Machine-learning estimates, not calculations

* Im3̄m niobium (100)/Fm3̄m gold (110) interface: ML-r2SCAN+rVV10 interfacial work of separation 4.18 J m-2
* P4/nmm CuMnAs (001)/Pm3̄m ScPt₃ (100) interface: ML-r2SCAN+rVV10 interfacial work of separation 3.82 J m-2
* I4/mmm Gd₂BiO₂ (101)/I4/mcm cesium azide (110) interface: ML-r2SCAN+rVV10 (remark: this method failed a lab check: work of separation) interfacial work of separation 0.38 J m-2
* I4̄2d zinc germanium arsenide (101)/Pnnm OsAs₂ (010) interface: ML-r2SCAN+rVV10 interfacial work of separation 0.95 J m-2
* TiSi-terminated pentatitanium trisilicide (0001) (Mn5Si3 structure)/rhenium (0001) interface: ML-r2SCAN+rVV10 (remark: this method has passed no lab check, and failed one on pairs that react) interfacial work of separation 4.88 J m-2
* P213 RhSi(100) on P3221 SiO2(01-11): ML-r2SCAN+rVV10 (remark: this method failed a lab check: work of separation) interfacial work of separation 1.57 J m-2
* F4̄3m indium phosphide (100)/Pmmn chromium sulfide bromide (001) interface: ML-r2SCAN+rVV10 interfacial work of separation 0.21 J m-2
* P6₃/mmc cobalt (0001)/Fm3̄m sodium oxide (111) interface: ML-r2SCAN+rVV10 (remark: this method failed a lab check: work of separation) interfacial work of separation 0.62 J m-2
* Fm3̄m iridium (110)/Fm3̄m indium monotelluride (111) interface: ML-r2SCAN+rVV10 interfacial work of separation 2.89 J m-2
* R3̄m Pt₃Te₄ (0001)/Pmmn Cu₃Al (021) interface: ML-r2SCAN+rVV10 interfacial work of separation 1.17 J m-2
* Cmcm YGe (001)/Fd3̄m dititanium carbide (111) interface: ML-r2SCAN+rVV10 interfacial work of separation 2.81 J m-2
* C2/m As2Te3(001) on P-3m1 Sm2O2Se(01-11): ML-r2SCAN+rVV10 interfacial work of separation 0.36 J m-2
* Fm3̄m gold (110)/P4₃2₁2 copper(I) sulfide (100) interface: ML-r2SCAN+rVV10 (remark: this method failed a lab check: work of separation) interfacial work of separation 1.18 J m-2
* Fm3̄m holmium monosulfide (100)/Cmcm yttrium monosilicide (010) interface: ML-r2SCAN+rVV10 interfacial work of separation 1.19 J m-2
* P4/mbm V₃B₂ (201)/Cmcm vanadium monoboride (001) interface: ML-r2SCAN+rVV10 interfacial work of separation 5.28 J m-2
* Fm3̄m copper (100)/P6₃mc magnesium telluride (101̄0) interface: ML-r2SCAN+rVV10 (remark: this method failed a lab check: work of separation) interfacial work of separation 1.11 J m-2